Crystal  Symmetry  Theory  Remark  Highest phonon wavenumber at q = 0 (without LO–TO splitting) [1/cm]
MnTi<sub>2</sub>GeO<sub>8</sub>  P31c, No. 159  ML-r2SCAN meta-GGA  without LO-TO splitting  821
barium manganese tantalum oxide Ba<sub>8</sub>Mn<sub>3</sub>Ta<sub>4</sub>O<sub>24</sub>  P-3m1, No. 164  ML-r2SCAN+U  without LO-TO splitting  846
InMnN<sub>2</sub>O<sub>6</sub>  P1, No. 1  ML-r2SCAN+U  without LO-TO splitting  1392
strontium zirconium molybdenum oxide Sr<sub>2</sub>ZrMoO<sub>6</sub>  P2, No. 3  ML-r2SCAN+U  without LO-TO splitting  805
InCuGeSe<sub>4</sub>  I-4, No. 82  ML-r2SCAN+rVV10  without LO-TO splitting  265
Be<sub>3</sub>K<sub>2</sub>SiAs<sub>4</sub>  C222, No. 21  ML-r2SCAN meta-GGA  without LO-TO splitting  562
B<sub>10</sub>H<sub>6</sub>Cl<sub>6</sub>HgN<sub>2</sub>  P-4b2, No. 117  ML-r2SCAN+rVV10  without LO-TO splitting  3009
Ge<sub>20</sub>H<sub>12</sub>MnS<sub>2</sub>O<sub>4</sub>  C2/c, No. 15  ML-r2SCAN+rVV10  without LO-TO splitting  2300
MgAu<sub>3</sub> intermetallic  Pm-3m, No. 221  ML-r2SCAN meta-GGA  without LO-TO splitting  196
orthorhombic antiperovskite Ba<sub>3</sub>SiO  -  ML-r2SCAN meta-GGA  without LO-TO splitting  313
CaSrSi<sub>2</sub>As<sub>4</sub>  I-4, No. 82  ML-r2SCAN meta-GGA  without LO-TO splitting  405
Li4ZnAlAs3  Cm  ML-r2SCAN meta-GGA  without LO-TO splitting  424
lanthanum copper cadmium arsenide LaCuCdAs<sub>2</sub>  P3m1, No. 156  ML-r2SCAN+rVV10  without LO-TO splitting  192
calcium wolframate  P2/c, No. 13  ML-r2SCAN meta-GGA  without LO-TO splitting  919
TiLiOF  Cm, No. 8  ML-r2SCAN meta-GGA  without LO-TO splitting  568
La2ZnNiO6  P21/c  ML-r2SCAN+U  without LO-TO splitting  641
La<sub>2</sub>SrRb<sub>18</sub>Br<sub>12</sub>O<sub>7</sub>  F-43m, No. 216  ML-r2SCAN+rVV10  without LO-TO splitting  423
Co2Ag3SbF11  Pmn21  ML-r2SCAN+U  without LO-TO splitting  567
MgCuO₂  #63  ML-r2SCAN meta-GGA  without LO-TO splitting  601
Hf<sub>3</sub>Rb<sub>11</sub>H<sub>7</sub>S<sub>21</sub>  P2<sub>1</sub>/m, No. 11  ML-r2SCAN meta-GGA  without LO-TO splitting  2422
calcium cadmium selenide Ca<sub>2</sub>CdSe<sub>3</sub>  Cc, No. 9  ML-r2SCAN+rVV10  without LO-TO splitting  235
In<sub>2</sub>NiO<sub>4</sub> spinel  -  ML-r2SCAN+U  without LO-TO splitting  614
Ti<sub>5</sub>Cr<sub>4</sub>SiO<sub>18</sub>  P-1, No. 2  ML-HSEsol  without LO-TO splitting  860
Mg<sub>4</sub>B<sub>4</sub>Te<sub>3</sub>SeS<sub>6</sub>  P-1, No. 2  ML-r2SCAN+rVV10  without LO-TO splitting  912
Ta<sub>13</sub>W<sub>6</sub>Pb intermetallic  P4/mmm, No. 123  ML-r2SCAN meta-GGA  without LO-TO splitting  217
C<sub>2</sub>H<sub>10</sub>F<sub>10</sub>Y<sub>2</sub>Np<sub>2</sub>  C2/c, No. 15  ML-r2SCAN+rVV10  without LO-TO splitting  3075
LiCuNpS3  Cmcm  ML-r2SCAN meta-GGA  without LO-TO splitting  353
strontium chromium protactinium oxide SrCr<sub>2</sub>PaO<sub>8</sub>  P2<sub>1</sub>/c, No. 14  ML-r2SCAN+U  without LO-TO splitting  906
Ir3ReO7  Cmcm  ML-r2SCAN+U+rVV10  without LO-TO splitting  764
Zn4As2O9  P-1  ML-r2SCAN meta-GGA  without LO-TO splitting  875
HfCdNa<sub>2</sub>TeSe<sub>3</sub>  Cm, No. 8  ML-r2SCAN+rVV10  without LO-TO splitting  231
strontium vanadium selenide Sr<sub>3</sub>VSe<sub>5</sub>  Pnma, No. 62  ML-r2SCANh  without LO-TO splitting  362